Compound; Functional; Remark; Work of separation per unit area [J/m²]
orthorhombic indium(I) iodide (001)/trigonal GST (0001); ML-r²SCAN+rVV10; this method failed a lab check; 0.32